Approximate values: calculated results with some random noise added.

The approximate PBE0 transition level above valence band (-1/-3) for Li on Al's site next to interstitial H in wurtzite AlN (P63mc) is about 5.63 eV.
As for a zinc-for-tin substitution next to a niobium-for-tin substitution in rutile SnO₂, the transition level above valence band (+1/0) with approximate PBE0 comes out at 0.8 eV.
Modelling a strontium-for-hafnium substitution next to a strontium-for-hafnium substitution in HfO₂ (Pca2₁, No. 29) with approximate PBE0, one finds that the transition level above valence band (-2/-4) is 1.9 eV.
Using approximate HSE06, we find that the transition level above valence band (+1/0) for a vacant germanium site next to a phosphorus-for-germanium substitution in quartz-type GeO₂ (remark: the host may rearrange around P_Ge–v_Ge(+1); the host may rearrange around P_Ge–v_Ge(0); P_Ge–v_Ge can rearrange into a lower defect) is about 3.30 eV.
As for N on O's site next to Y on La's site in hexagonal La2O3 (P-3m1) (remark: the host may rearrange around N_O–Y_La(+4); the host may rearrange around N_O–Y_La(+3)), the transition level above valence band (+4/+3) with approximate HSE06 comes out at 1.6 eV.
For a system consisting of N on O's site next to Y on Ge's site in α-quartz GeO2 (P3121) (remark: N_O–Y_Ge can rearrange into a lower defect; the host may rearrange around N_O–Y_Ge(+1)), the approximate PBE0 transition level above valence band (+1/0) is about 3.43 eV.
For a silicon-for-aluminum substitution next to a nitrogen-for-oxygen substitution in α-Al₂O₃, the transition level above valence band (+2/+1) at the approximate r2SCAN level of theory is about -0.2 eV.
With the approximate r2SCAN functional, the transition level above valence band (0/-1) for La on Zr's site next to Nb on Zr's site in monoclinic ZrO2 (P21/c) works out to 3.67 eV.
Going by approximate HSE06, the transition level above valence band (-3/-4) for a tungsten-for-hafnium substitution next to a nitrogen-for-oxygen substitution in ordered Hf₀.₅Zr₀.₅O₂ (Pc, No. 7, chemically ordered alloy) (remark: some electrons of N_O–W_Hf(-4) may be the host's own; a level of N_O–W_Hf may be missing) should be about 4.85 eV.
